Approximate values: calculated results with some random noise added.

The short answer is that the approximate HSE06 metastable transition level above valence band (0/-1) for the indium-gallium pair (In$_{Ga}$–Ga$_{i}$) in hexagonal GaN (remark: the host may rearrange around In_Ga–Ga_i(-1)) is 3.10 eV.
Approximate r2SCAN | palladium interstitial migration in Al2 O3 (C2/m, θ-phase, q = 0) | migration barrier (along [0 1 0]) | 0.32 eV
When sample 12 of the contact of amorphous Ti$_{0.50}$Si$_{0.50}$ on silicon with Si replaced by In at plane 2, site 1 (4 Si neighbours) is treated with approximate r2SCAN (VASP, relaxed), the segregation energy from the bulk is about -0.85 eV.
Checked the approximate r2SCAN+rVV10 with HSE06 band edges electron barrier from the lower sheet into the upper for MoSTe on SnS2 (remark: unreliable, as it has next to no gap) and got about 1.20 eV.
For reference, the approximate r2SCAN+rVV10 with HSE06 band edges valence offset (film less substrate) for MgSe$_2$(100)/cubic GaN(100) is about 1.2 eV.
This section concerns the lanthanum-lithium pair (La$_{Hf}$–Li$_{i}$) in monoclinic HfO$_2$ (P2$_1$/c) (remark: some electrons of La_Hf–Li_i(-1) may be the host's own), whose transition level below conduction band (0/-1) in approximate HSE06 is about 0.43 eV.
We report the approximate r2SCAN migration barrier (in all three dimensions) for diffusion of yttrium-site beryllium via yttrium vacancies in O3 Y2 (Ia$\bar{3}$, bixbyite, q = -4) (remark: The guest and the vacancy have formal charges of one sign, so they may repel, and be kept together only by the definition) as about 2.35 eV.
Q: What is the approximate r2SCAN+rVV10 with HSE06 band edges valence offset (film less substrate) for InGaO$_3$(10$\bar{1}$0)/SrGd$_2$O$_4$(100) (remark: 4f levels left out)? A: about -0.63 eV.
Approximate r2SCAN segregation energy (from the interior of GaAs) for a substitutional Zn impurity (Al or Ga site) at the AlAs/GaAs(001) interface (sheet concentration of 0.78×10¹⁴ atoms/cm²): 0.0 eV.
In the approximate r2SCAN description of the chlorine-vacancy pair (ClS–VW) in 2H-WS$_2$ (P6$_3$/mmc), the transition level above valence band (-1/-2) is about 0.53 eV.
Within approximate r2SCAN (Ansatz, relaxing), the segregation energy per defect for a Σ27(115) grain boundary in Cu with C in hole 1 and C for its roomy atom and its tight atom taken out comes to -1.35 eV.
Within the approximate r2SCAN approximation, the binding energy (positive if they attract) (Sc_Zr(-1) + H_i(-1) → Sc_Zr–H_i(-2)) for the scandium-hydrogen pair (Sc$_{Zr}$–H$_{i}$) in baddeleyite (ZrO$_2$) takes the value 0.1 eV.
Note that the approximate r2SCAN lowest energy found relative to the nearest pair (charge 0, 4.83 Å apart) for the fluorine-indium pair (FO–InSn) in rutile SnO$_2$ is about 0.28 eV.
Based on approximate r2SCAN, the transition level above valence band (0/-1) for the hafnium-nitrogen pair (HfAl–NO) in theta-Al$_2$O$_3$ is estimated at 5.4 eV.
Within approximate r2SCAN, the migration barrier (along [0 0 1]) for gallium interstitial migration in O2 Si1 (P3$_2$21, α-quartz, q = +1) comes to 0.34 eV.
Property: partition energy (inside Si0.5Ge0.5 less inside Si); system: carbon substituted for germanium or silicon at the interface of Si$_{0.5}$Ge$_{0.5}$ grown on Si(001) (sheet concentration of 1.69×10¹⁴ atoms/cm²) (remark: the alloy is an ordered stand-in); approximate HSE06 value: about 0.18 eV.
